ML estimates (not calculations):

Formula, Symmetry, Theory, Result
(10-1) KTlHg2Cl6 surface, C2/c, ML-r²SCAN+rVV10, ionization potential 6.89 eV
K2Ni2Si2O7, Pmma, ML-r²SCAN+U, bulk modulus 69 GPa